formula & symmetry & case & method & remark & result \\
\hline
Bi5Ag28In2Se26 & R-3 & - & ML-HSE06 hybrid DFT & - & predicted band-gap energy 0.00 eV \\
β-Ga1.5Sc0.5O3/β-AlGaO3 heterojunction, (001) orientation, at the in-plane lattice constant of β-Al1.25Ga0.75O3 & - & - & an ML model of a dielectric-dependent hybrid with spin–orbit coupling & this method failed a lab check & conduction band offset ΔEc (positive if lower in β-Sc0.5Ga1.5O3) 0.54 eV \\
PuAlF7 & P21/c & (11-2) face & ML-r2SCAN meta-GGA & - & ionization potential 8.62 eV \\
Sc4CsSi4ClO18 & P63mc & (10-10) face & ML-r2SCAN meta-GGA & - & γ_surf 1.10 J/m^2 \\
Zr2Sc3TiV2SiO18 & P-31c & - & ML-HSE06 hybrid DFT & - & predicted band-gap energy 0.10 eV \\
cubic CdO(100) on top of tetragonal CuInSe2(110) & - & - & ML-r²SCAN+rVV10 with HSE06 band edges & - & valence band offset ΔEv (positive if lower in CuInSe2) -1.14 eV \\
In2AuTi3 & P4/mmm & (001) face & ML-r2SCAN meta-GGA & - & γ_surf 1.59 J/m^2 \\
P2TeSe2 & C2/m & - & ML-HSE06 hybrid DFT & - & predicted band-gap energy 0.85 eV \\